compound, symmetry, system, functional, remark, result
orthorhombic ScNiSi, Pnma, -, ML-r2SCAN meta-GGA, -, ΔH_f -0.92 eV atom⁻¹
amorphous Hf0.8Bi0.2O1.55N0.23, -, -, ML-r2SCAN+rVV10, a learned potential made the glass, mass per unit volume 9.46 g/cm3
orthorhombic RbInTe2, F222, at 300 kelvin, ML-r2SCAN meta-GGA, -, lattice thermal conductivity κ_l in the absence of isotopic disorder 0.55 W/m·K
hexagonal ScSi3N5, P63/mmc, -, ML-r2SCAN meta-GGA, -, effective mass of a hole (m*_h) 1.17 m0
orthorhombic ordered W0.5Mo0.5Se2, Cmm2, "Ir-on-W substitution (Ir_{W}), at the allowed chemical potentials that minimize its formation energy", ML-r2SCAN+rVV10 with HSE06 band edges, further charges may be stable, defect formation energy E^f for a mid-gap Fermi level 2.04 eV
hexagonal Sc6BAs2, P-62m, -, ML-r2SCAN meta-GGA, -, ΔH_f -0.85 eV atom⁻¹
trigonal Sc2Cr3S12, P3221, Mg-on-Sc substitution (Mg_{Sc}), ML-HSE06 hybrid DFT, further charges may be stable, E(0/-1) - E_VBM 0.23 eV
Al0.9375Ga0.0625As/Al0.4375Ga0.5625As0.625Sb0.375 on In0.125Al0.875P(001), -, -, ML-HSE06 + spin-orbit coupling, this method failed a lab check, band offset CBM(Al0.4375Ga0.5625As0.625Sb0.375) − CBM(Al0.9375Ga0.0625As) 0.15 eV
Sc2O3, Ia-3, "Cl on O's site, in the growth that favours it most", ML-r2SCAN with HSE06 band edges, further charges may be stable, defect formation energy E^f for a mid-gap Fermi level 0.38 eV
CoSn3, Cmmm, -, ML-r2SCAN meta-GGA, -, estimated band gap 0.00 eV
cubic Au2AgPb(110), Fm-3m, -, ML-RPBE, -, RPBE E_ad(OH) 0.78 eV
orthorhombic K6In6Sn5GeO24, Pbcm, -, ML-r2SCAN meta-GGA, -, conduction-band effective mass 0.34 m0